- SrSn(AsO4)2 [C2/m], (001) face: an ML model of the study of adsorption in HSE06 (starting from r2SCAN's structures) E_ads of OH (HSE06) 2.3 eV
- (SrO)0.63(WO3)0.37 glass: ML-r2SCAN+rVV10 (remark: a learned potential made the glass) elastic modulus (E) 44 GPa
- 1L WS2–a-La0.9Ga0.1O1.5 interface: ML-r2SCAN with hybrid band edges (remark: a learned potential made the glass; this method failed a lab check) electron injection barrier 3.4 eV
- CsMg4B3N6 [I2_12_12_1]: ML-r2SCAN estimated VBM–CBM gap 3.0 eV
- BiCu3Co4O12 [Im-3]: ML-r2SCAN+U (remark: without LO-TO splitting) highest Γ-point phonon frequency 679 cm-1
- LaZnSbO [P4/nmm]: ML-r2SCAN electron band mass 0.23 m_e
- Re(0001)/corundum-structured In2O3(01−12) interface: ML-r2SCAN+rVV10 with HSE06 band edges n-type Schottky barrier height -0.3 eV
- Si(001) contacted by AuGa2, with interfacial Er: ML-r2SCAN energy per unit interface area 0.4 J m⁻²
- Tb5O4(SeO3)2Br3 [R3c], Br vacancy (Va_{Br}) diffusion, ion charge: -1, path: the easiest: ML-r2SCAN on a learned potential's paths migration barrier 0.7 eV
- Hg3Te2Se [C2], vacant Se site (Va_{Se}): ML-DD-RSH-CAM (remark: further charges may be stable) (+1/0) donor level above the valence band 0.5 eV
- Mn2Fe4NiSiB2 [P4/mbm], (110) surface: ML-r2SCAN work function φ 4.4 eV
- PrAlSi2 [P-3m1]: ML-r2SCAN modulus of rigidity 42 GPa
- (Al2O3)0.56(P2O5)0.26(Na2O)0.18 glass: ML-r2SCAN+rVV10 (remark: a learned potential made the glass) formation energy -2.9 eV per atom
- Si0.85Y0.15O0.558N0.911 glass: ML-r2SCAN+rVV10 (remark: a learned potential made the glass) elastic modulus (E) 167 GPa
- Al3Sc(111)/CeO2(111) interface: ML-r2SCAN+rVV10 with HSE06 band edges n-type Schottky barrier height 0.7 eV
- V2Pt7Rh2Au [R3m]: ML-r2SCAN modulus of rigidity 93 GPa
- MgS(100) deposited on Si(110), lattice match 2: ML-r2SCAN+rVV10 (remark: this method failed a lab check) ideal work of separation (W_sep) 0.6 J m⁻²
- KTaO3/La0.5Bi0.5Sc0.5In0.5O3 heterojunction on SrZrO3(001): an ML model of a dielectric-dependent hybrid+SOC (remark: this method failed a lab check) electron barrier from KTaO3 into La0.5Bi0.5Sc0.5In0.5O3 1.0 eV
- Fd-3m LiZn(100) on C2/c Cu6Sn5(100): ML-r2SCAN+rVV10 (remark: this method failed a lab check) ideal work of separation (W_sep) 2.0 J m⁻²
- InGaZnO4(11-20) with an YAg(100) overlayer: ML-r2SCAN+rVV10 with HSE06 band edges (remark: this method failed a lab check) n-type Schottky barrier height -0.2 eV
- amorphous Zn49Si32Ti19 oxynitride with 50% N: ML-r2SCAN+rVV10 (remark: a learned potential made the glass) elastic modulus (E) 125 GPa
- BePd on CdSe(000-1): ML-r2SCAN with HSE06 band edges (remark: this method failed a lab check) n-type Schottky barrier height 0.1 eV
- ZnAl3SiO6(BO3) [Pnma]: ML-HSE06 estimated VBM–CBM gap 6.3 eV
- Ti2InGe3 [Amm2], (001) surface: ML-RPBE DFT-RPBE adsorption energy E_ads of O 0.3 eV